Surrogate-model predictions for known or invented materials

Calculations on a hexagonal Ti2AlC(0001) contact on hexagonal LaSeF(0001) with ML-r2SCAN+rVV10 with HSE06 band edges (remark: this method failed a lab check) yield an n-SBH of -0.15 eV.